Surrogate-model predictions

HfZrO4 [Pc], nearest-neighbor pair of a P atom occupying an O site and a Be atom occupying a Hf site, an ordered alloy
functional: ML-estimated HSE06
remark: shallow levels aren't counted
thermodynamic -1/-3 level above the valence band: 3.35 eV

GaP, Mo atom at an interstitial site in the +1 charge state, zinc-blende
functional: ML-HSE06
kinetic barrier to long-range diffusion: 1.33 eV

anatase TiO2, Zr-on-Ti substitution and C on the Ti sublattice on neighbouring sites
functional: ML-HSE06
remark: shallow levels aren't counted
+1/0 level, VBM-referenced: 0.77 eV

α-Al2O3, Li on Al's site next to Y on Al's site
functional: ML-HSE06
energy lowering upon pairing, Li_Al(-2) + Y_Al(0) → Li_Al–Y_Al(-2): 0.24 eV

2H-AlN, O on the N site beside O on the N site
functional: ML-HSE06
binding energy evaluated at the conduction band's bottom: 0.33 eV

monoclinic HfO2 [P21/c], Be occupying one Hf site directly beside N substituting for O
functional: ML-predicted HSE06
remark: shallow levels aren't counted
+5/+3 charge-state transition energy above the VBM: 0.5 eV

rhombohedral LaAlO3, Al_O substitution paired with a Cu_i interstitial
functional: ML-HSE06
defect-pair binding energy for Al_O(+3) + Cu_i(+1) → Al_O–Cu_i(+4): 0.42 eV

monoclinic zirconium(IV) oxide, interstitial vanadium diffusion, q = +2
functional: ML-predicted HSE06
migration barrier: 2.69 eV